# Estimates from a network trained on simulations for real and hypothetical materials (not first-principles results)

Within ML-DFT-r2SCAN, a (011)-oriented surface of Y2AlSi (space group Imma) is found to have a surface energy of 1.25 J/m².
Within ML-r²SCAN+rVV10, the (010) surface of InAl3Sb4 (space group Cc) is found to have a surface energy of 0.68 J/m².